Estimates, from a fitted model

Columns: ML-estimated bulk modulus [GPa]; ML-estimated formation enthalpy per atom [eV/atom]; ML-estimated thermal conductivity k [W/(m K)]; ML-estimated Debye temperature [K]
O7Pr2Ti2 (space group Fd-3m) = 183, -3.6, 1.86, 519
SrCrPO6F = 60, -2.6, 1.94, 379
SnSe0.9I0.1 = 32.7, -0.42, 0.80, 187
Sc2HgSe4 (space group Fd-3m) = 70, -1.4, 1.36, 199
Ru0.96Ni0.04Hf2 = 158, -0.54, 15.0, 257
Er2CdS10Se3 = 33.4, -0.8, 1.21, 217
B0.67C0.69N0.31 = 271, -0.46, 75, 1311
TlCrTe2 = 36.9, -0.38, 1.07, 160
Y5Al3 = 62, -0.46, 2.22, 299
Cu5Pd = 150, -0.08, 223, 324
NiGaO(BiO3) = 99, -1.6, 2.51, 360
ZnP4O10.9Cl0.1 = 50, -2.3, 2.33, 435
Ca2.99Mg0.01Fe1.98Al0.02Si3O12 (space group Ia-3d) = 155, -3.0, 7.4, 725
Ca2FeH6 = 62, -0.57, 4.17, 585
Hf0.96Ti0.04C0.982 = 242, -1.1, 31.6, 567
Yb3AlP4O16 = 108, -3.2, 3.48, 488
Mg0.595Zn0.105Ni0.15Ag0.15B2 = 154, -0.20, 40.5, 778
Zn6Sn2PtO12 = 165, -1.7, 3.38, 407
Co2O3 = 236, -1.3, 17.2, 619
Co0.94Rh0.06 = 190, -0.01, 101, 437
Ag2CMn (space group Fm-3m) = 102, 0.30, 13.5, 242
CeSiSe4 = 42.7, -1.3, 1.26, 213
Mo3Sb5.03Te1.97 = 107, -0.19, 4.27, 286
LiCr4BO8 = 177, -2.4, 4.74, 660
CdS3Sn2 = 41.5, -0.55, 0.69, 219
Li2VSn = 54, -0.26, 5.7, 332
Ca(BrO3)2 = 30.0, -0.78, 1.96, 280
LaMn0.67Ag0.33Te3 = 47.1, -1.1, 1.63, 174
K2RbCu2F7 = 44.1, -2.5, 1.65, 314
Cr0.6Fe0.4B = 251, -0.41, 22.1, 790
Pd0.2Ge0.8B4 = 168, -0.08, 20.9, 842
LuCd = 68, -0.37, 30.6, 210